These calculated values have been blurred a little, so none is exact

## α-GaN, F_i-H_i pair
approximate HSE06 results
remark: F_i–H_i can rearrange into a lower defect; F_i can rearrange into a lower defect
binding energy (positive if they attract) (between neutral defects): 3.93 eV